Machine-learning estimates, not calculations

With ML-r2SCAN+rVV10, we obtain for Pm3̄m SrTl (110) deposited on R3̄m CaCN₂ (112̄0) (remark: this method failed a lab check: work of separation) an ideal work of separation of 1.1 J/m2.

Calculations on Pnma Ni₂Si (100) deposited on Cmcm Zr₃AlN (001) with ML-r2SCAN+rVV10 yield an ideal work of separation of 4.04 J/m2.

With ML-r2SCAN+rVV10, we obtain for I4₁md TaP (103) deposited on P4₂/mnm ZnF₂ (100) (remark: this method failed a lab check: work of separation) an ideal work of separation of 0.98 J/m2.

Calculations on Cmcm YSi (001) deposited on P6/mmm YSi₂ (101̄1) with ML-r2SCAN+rVV10 yield an ideal work of separation of 2.3 J/m2.

Calculations on Pm3̄m TiRu (100) deposited on Pm3̄m LuPd (111) with ML-r2SCAN+rVV10 yield an ideal work of separation of 3.62 J/m2.

Calculations on Pm-3m Ti3AlN(110) on Fm-3m TiN(100) with ML-r2SCAN+rVV10 yield an ideal work of separation of 3.63 J/m2.

With ML-r2SCAN+rVV10, we obtain for I4₁/amd YSi₂ (001) deposited on P6₃/mmc AuSn (101̄0) an ideal work of separation of 1.41 J/m2.

Calculations on R3̄m KDyS₂ (0001) deposited on Fd3̄m Si (111) with ML-r2SCAN+rVV10 yield an ideal work of separation of 0.45 J/m2.

Calculations on Pnma SrV₂O₆ (001) deposited on Pnma MoO₃ (100) with ML-r2SCAN+rVV10 yield an ideal work of separation of 0.19 J/m2.

With ML-r2SCAN+rVV10, we obtain for Fm3̄m Au (111) deposited on P2₁/m TiS₃ (001) (remark: this method failed a lab check: work of separation) an ideal work of separation of 0.61 J/m2.

With ML-r2SCAN+rVV10, we obtain for Fm3̄m PrH₂ (111) deposited on Fm3̄m CoSi₂ (111) an ideal work of separation of 2.94 J/m2.

Calculations on Pm3̄m LaCd (100) deposited on Pnma ZrPtGe (101) with ML-r2SCAN+rVV10 yield an ideal work of separation of 2.79 J/m2.

With ML-r2SCAN+rVV10, we obtain for Fm3̄m K₂Se (111) deposited on Fd3̄m Si (100) an ideal work of separation of 0.63 J/m2.

Calculations on the La (001)/rock salt-type LiF (001) interface with ML-r2SCAN+rVV10 (remark: this method failed a lab check: a work of adhesion's change between two substrates) yield an ideal work of separation of 0.28 J/m2.

With ML-r2SCAN+rVV10, we obtain for R3̄m KSmS₂ (101̄4) deposited on I4/mcm SrS₂ (001) an ideal work of separation of 0.5 J/m2.

With ML-r2SCAN+rVV10, we obtain for I4̄3d Y₂C₃ (110) deposited on Fm3̄m NaCl (100) (remark: this method failed a lab check: work of separation) an ideal work of separation of 0.69 J/m2.

With ML-r2SCAN+rVV10, we obtain for R3̄m LaCuO₂ (011̄2) deposited on Pnma TcP₃ (100) an ideal work of separation of 0.89 J/m2.

With ML-r2SCAN+rVV10, we obtain for P6/mmm LaZn₅ (0001) deposited on P2₁/c MoO₂ (010) an ideal work of separation of 2.02 J/m2.

Calculations on Fm3̄m Rh (111) deposited on P6₃/mmc NiSb (101̄0) with ML-r2SCAN+rVV10 yield an ideal work of separation of 2.59 J/m2.

Calculations on Pnma Co₂Si (001) deposited on P3₁21 Te (101̄0) with ML-r2SCAN+rVV10 (remark: this method failed a lab check: work of separation) yield an ideal work of separation of 2.27 J/m2.

Calculations on C2/m TaSb₂ (001) deposited on R3̄m B₆As (101̄1) with ML-r2SCAN+rVV10 (remark: this method failed a lab check: work of separation) yield an ideal work of separation of 3.18 J/m2.

With ML-r2SCAN+rVV10, we obtain for Pm3̄m TiIr₃ (100) deposited on Pnma CaSnO₃ (010) (remark: this method failed a lab check: work of separation) an ideal work of separation of 3.76 J/m2.

With ML-r2SCAN+rVV10, we obtain for I4/mcm TiSb2(101) on P42/mnm MgF2(110) (remark: this method failed a lab check: work of separation) an ideal work of separation of 0.51 J/m2.

Calculations on Fm3̄m ZrN (100) deposited on I4/mmm Sr₄P₂O (001) with ML-r2SCAN+rVV10 (remark: this method failed a lab check: work of separation) yield an ideal work of separation of 0.91 J/m2.

Calculations on Fm3̄m PtSn₂ (110) deposited on Fm3̄m InTe (100) with ML-r2SCAN+rVV10 yield an ideal work of separation of 0.73 J/m2.

Calculations on Fm3̄m PrH₂ (111) deposited on P6₃/mcm Hf₅Al₃N (0001) with ML-r2SCAN+rVV10 yield an ideal work of separation of 2.07 J/m2.

With ML-r2SCAN+rVV10, we obtain for Pnma CoB (001) deposited on P3̄m1 SiTe₂ (011̄1) an ideal work of separation of 2.48 J/m2.

With ML-r2SCAN+rVV10, we obtain for Pm3̄m HfIr₃ (111) deposited on R3̄m As (0001) an ideal work of separation of 2.38 J/m2.

Calculations on Pbcn Mo2C(111) on Pm-3n V3Sb(100) with ML-r2SCAN+rVV10 yield an ideal work of separation of 4.61 J/m2.

Calculations on Pm-3m ZrIr3(110) on Pm-3m HfRu(110) with ML-r2SCAN+rVV10 yield an ideal work of separation of 5.16 J/m2.

Calculations on Pnma CoB(210) on Pm-3m HfIr3(100) with ML-r2SCAN+rVV10 yield an ideal work of separation of 5.48 J/m2.

With ML-r2SCAN+rVV10, we obtain for P6₃/mmc PtSn (101̄0) deposited on Pnma LaRhO₃ (100) (remark: this method failed a lab check: work of separation) an ideal work of separation of 2.06 J/m2.